ML-r2SCAN with HSE06's shift gives amorphous Si51Al26P23 oxide (remark: a learned potential made the glass; this method failed a lab check) an estimated Tauc optical gap of 7.21 eV. ML-r2SCAN with HSE06's shift gives a-(TeO2)0.75(La2O3)0.25 (remark: a learned potential made the glass; this method failed a lab check) an estimated Tauc optical gap of 3.80 eV. ML-r2SCAN with HSE06's shift gives a-As3Te81Se16 (remark: a learned potential made the glass; this method failed a lab check) an estimated Tauc optical gap of 0.54 eV. ML-r2SCAN with HSE06's shift gives a-(Nb2O5)0.342(WO3)0.51(SiO2)0.148 (remark: a learned potential made the glass; this method failed a lab check) an estimated Tauc optical gap of 4.06 eV. ML-r2SCAN with HSE06's shift gives a-Cr16Ge2As28Se54 (remark: a learned potential made the glass; this method failed a lab check) an estimated Tauc optical gap of 1.56 eV. ML-r2SCAN with HSE06's shift gives a-(Al2O3)0.81(Ta2O5)0.19 (remark: a learned potential made the glass; this method failed a lab check) an estimated Tauc optical gap of 5.10 eV. ML-r2SCAN with HSE06's shift predicts that a-(HfO2)0.78(Li2O)0.22 (remark: a learned potential made the glass; this method failed a lab check) has an estimated Tauc optical gap of 5.58 eV. ML-r2SCAN with HSE06's shift predicts that amorphous Sn63Ge21Al16 oxide (remark: a learned potential made the glass; this method failed a lab check) has an estimated Tauc optical gap of 2.67 eV. ML-r2SCAN with HSE06's shift gives a-(WO3)0.78(Y2O3)0.098(La2O3)0.067(Al2O3)0.055 (remark: a learned potential made the glass; this method failed a lab check) an estimated Tauc optical gap of 4.35 eV. ML-r2SCAN with HSE06's shift gives amorphous As25Ge15Si14Te46 (remark: a learned potential made the glass; this method failed a lab check) an estimated Tauc optical gap of 0.76 eV. ML-r2SCAN with HSE06's shift gives amorphous Sb32As23In37S8 (remark: a learned potential made the glass; this method failed a lab check) an estimated Tauc optical gap of 0.31 eV. ML-r2SCAN with HSE06's shift predicts that a-Ga29Te4S67 (remark: a learned potential made the glass; this method failed a lab check) has an estimated Tauc optical gap of 1.78 eV.